Compound & Symmetry & Functional & Result \\
\hline
Cu2ZnAlS4 & Pc & ML-DD-r2SCANH with spin-orbit coupling & predicted energy gap 0.97 eV \\
Cu6TaVSe8 & F-43m & ML-r2SCAN meta-GGA & low-frequency dielectric constant 7.3 \\
Fe25O32 & P1 & ML-r2SCAN+U & B0 178 GPa \\
BaZnSn2 & Cmcm & ML-GGA-PBEsol & modulus of elasticity in shear 24.3 GPa \\